Calculated results with some random noise added

crystal  space group  case  functional  remark  result
2H-WS2  P63/mmc  Nb on the W site beside a C_S substitution  approximate HSE06  -  ε(-1/-2) referenced to the valence band edge 1.62 eV
wurtzite GaN  -  As on N's site next to interstitial Be  approximate HSE06  the host may rearrange around As_N–Be_i(0)  binding energy (positive if they attract) (As_N(0) + Be_i(+2) + 2 e⁻ → As_N–Be_i(0)) 0.46 eV
zinc-blende AlAs  -  Si atom occupying an Al site next to a missing As atom  approximate HSE06  Si_Al–v_As can rearrange into a lower defect  binding energy when E_F lies at the conduction band's bottom 1.08 eV
HfZrO4  Pc  Al_Zr-Sr_Hf complex, an ordered alloy  approximate HSE06  the host may rearrange around Al_Zr–Sr_Hf(0); the host may rearrange around Al_Zr–Sr_Hf(-1)  transition level above valence band (0/-1) 1.6 eV
2H-AlN  -  Ge on Al's site next to a vacancy of Al  approximate HSE06  v_Al can rearrange into a lower defect  binding energy (attraction positive) for Ge_Al(+1) + v_Al(-1) → Ge_Al–v_Al(0) 0.81 eV
zinc-blende BAs  -  interstitial H next to interstitial H  approximate HSE06  -  neutral-state association energy 2.1 eV
CaF2  Fm-3m  vacant Ca site adjacent to the La_Ca substitutional defect  approximate HSE06  the host may rearrange around v_Ca(0)  binding energy (positive if they attract) (between neutral defects) 7.62 eV
hexagonal La2O3  P-3m1  V_O defect and substitutional Y on the La site on neighbouring sites  approximate HSE06  -  defect-pair binding energy for Y_La(0) + v_O(0) → Y_La–v_O(0) -0.12 eV
monoclinic HfO2  P21/c  Lu in place of one Hf atom next to substitutional W on the Hf sublattice  approximate HSE06  -  fixed-charge binding energy (q = -1) -0.41 eV
zinc-blende ZnS  F-43m  one Na atom in place of a host Zn atom paired with H at an interstitial site at nearest-neighbour distance  approximate HSE06  -  pair binding energy at total charge -2 -0.09 eV
zircon-type HfSiO4  -  P replacing a Si atom next to a Si_Hf substitution  approximate HSE06  P_Si–Si_Hf(-5) can rearrange into a lower defect; P_Si–Si_Hf(-5) may not be converged; some electrons of P_Si(-3) may be the host's own  binding energy (positive if they attract) (P_Si(-3) + Si_Hf(-2) → P_Si–Si_Hf(-5)) 1.72 eV
tetragonal SrTiO3  -  Ti vacancy  approximate HSE06  sensitive to the host's soft mode; the perfect host can distort, which the reference lacks; the host may rearrange around v_Ti(0); v_Ti can rearrange into a lower defect  0/-4 level below the conduction band minimum 2.6 eV
MoS2  -  +1 state of Li_i, bulk 2H  approximate r2SCAN  -  activation energy for migration (within the (0 0 1) plane) 0.27 eV
4H-SiC  P63mc  B_Si-P_Si complex  approximate HSE06  -  E_B (neutral) 3.19 eV
bixbyite Y2O3  -  interstitial Sb atom carrying total charge -1  approximate r2SCAN  -  migration enthalpy (in all three dimensions) 1.43 eV
SiO2  -  mobile interstitial Zn [0], α-quartz  approximate r2SCAN  -  diffusion barrier (along [0 0 1]) 0.22 eV